Machine-learning estimates, not calculations

zinc-blende InP (space group F-43m), Cd on In's site next to Hf on In's site | ML-HSE06 | binding energy (positive if they attract) (between neutral defects) 1.67 eV
wurtzite GaN (space group P63mc), Nb on Ga's site next to O on N's site | estimated HSE06 | binding energy (positive if they attract) (between neutral defects) 0.29 eV
antiferrodistortive strontium titanate, complex of an Ag atom occupying a Sr lattice site and a Ca atom occupying a Sr lattice site | estimated HSE06 | binding energy (positive if they attract) (Ag_Sr(-1) + Ca_Sr(0) → Ag_Sr–Ca_Sr(-1)) -0.1 eV
zinc-blende gallium arsenide (space group F-43m), complex of a Cl atom occupying an As lattice site and a Si atom occupying a Ga lattice site | ML-HSE06 | binding energy (positive if they attract) (Fermi level at the conduction band's bottom) 0.59 eV
wurtzite BeO (space group P63mc), Si on Be's site next to Zr on Be's site | ML-HSE06 | binding energy (positive if they attract) (between neutral defects) 1.62 eV
β-silicon nitride (space group P6$_3$/m), complex of a C atom occupying a Si lattice site and a Te atom occupying a N lattice site | ML-predicted HSE06 | binding energy (positive if they attract) (C_Si(+1) + Te_N(+2) → C_Si–Te_N(+3)) 1.95 eV
β-Ga2O3 (space group C2/m), La on Ga's site next to O on Ga's site | ML-HSE06 | binding energy (positive if they attract) (La_Ga(0) + O_Ga(-1) → La_Ga–O_Ga(-1)) 1.23 eV
hexagonal boron nitride, complex of a C atom occupying a B lattice site and a Na atom occupying a B lattice site | estimated HSE06 | binding energy (positive if they attract) (C_B(+1) + Na_B(0) → C_B–Na_B(+1)) 1.25 eV
cuprite (cuprous oxide), complex of a P atom occupying an O lattice site and a W atom occupying a Cu lattice site | ML-estimated HSE06 | binding energy (positive if they attract) (P_O(-1) + W_Cu(+1) → P_O–W_Cu(0)) 1.12 eV
diamond-cubic germanium, complex of an interstitial Cr atom and an interstitial Li atom | estimated HSE06 | binding energy (positive if they attract) (Cr_i(0) + Li_i(+1) → Cr_i–Li_i(+1)) 0.41 eV
diamond cubic silicon (space group Fd-3m), complex of a lattice vacancy and an interstitial C atom | ML-predicted HSE06 | binding energy (positive if they attract) (Fermi level at the conduction band's bottom) 2.72 eV
wurtzite zinc oxide, complex of a Nb atom occupying a Zn lattice site and a Si atom occupying a Zn lattice site | ML-HSE06 | binding energy (positive if they attract) (between neutral defects) -0.92 eV
bixbyite In2O3 (space group Ia-3), Al on In's site next to Fe on In's site | estimated HSE06 | binding energy (positive if they attract) (Al_In(0) + Fe_In(-1) → Al_In–Fe_In(-1)) -0.06 eV
CuAu-I ordered In$_{0.5}$Ga$_{0.5}$As (space group P-4m2), complex of a Hf atom occupying an In lattice site and a S atom occupying an As lattice site, chemically ordered alloy | ML-HSE06 | binding energy (positive if they attract) (Fermi level at the valence band's top) -0.4 eV
wurtzite aluminum nitride, complex of a Nb atom occupying an Al lattice site and an interstitial Ni atom | ML-estimated HSE06 | binding energy (positive if they attract) (Fermi level at the conduction band's bottom) 1.12 eV
α-quartz silica (space group P3$_2$21), complex of a Li atom occupying a Si lattice site and a P atom occupying a Si lattice site | ML-HSE06 | binding energy (positive if they attract) (Li_Si(0) + P_Si(+1) → Li_Si–P_Si(+1)) 1.31 eV
monoclinic zirconia, complex of a Mn atom occupying a Zr lattice site and a W atom occupying a Zr lattice site | estimated HSE06 | binding energy (positive if they attract) (Mn_Zr(0) + W_Zr(+2) → Mn_Zr–W_Zr(+2)) 0.18 eV
monoclinic ordered Hf$_{0.5}$Zr$_{0.5}$O$_2$ (space group Pc), complex of a Fe atom occupying a Zr lattice site and a missing Zr atom, chemically ordered alloy | ML-HSE06 | binding energy (positive if they attract) (Fe_Zr(-1) + v_Zr(0) → Fe_Zr–v_Zr(-1)) 0.42 eV
monoclinic hafnium oxide (space group P2$_1$/c), complex of an O-on-Hf antisite and an interstitial vanadium atom | estimated HSE06 | binding energy (positive if they attract) (O_Hf(-3) + vanadium_i(0) → O_Hf–vanadium_i(-3)) 3.25 eV
A-type lanthanum oxide, complex of a C atom occupying a La lattice site and an interstitial Li atom | ML-predicted HSE06 | binding energy (positive if they attract) (C_La(-5) + Li_i(+1) → C_La–Li_i(-4)) 1.91 eV
fluorite calcium fluoride, complex of a Be atom occupying a Ca lattice site and an In atom occupying a Ca lattice site | ML-HSE06 | binding energy (positive if they attract) (Be_Ca(+1) + In_Ca(+1) → Be_Ca–In_Ca(+2)) 0 eV
ceria (CeO$_2$), complex of a W atom occupying a Ce lattice site and an interstitial vanadium atom | ML-HSE06 | binding energy (positive if they attract) (W_Ce(+1) + vanadium_i(+1) → W_Ce–vanadium_i(+2)) 0.95 eV
zinc-blende gallium phosphide, complex of a Ca atom occupying a Ga lattice site and a Mg atom occupying a Ga lattice site | estimated HSE06 | binding energy (positive if they attract) (Fermi level at the valence band's top) 0.1 eV
4H-silicon carbide (space group P6$_3$mc), complex of a missing C atom and a native Si interstitial | surrogate HSE06 | binding energy (positive if they attract) (v_C(0) + Si_i(+1) → v_C–Si_i(+1)) 5.14 eV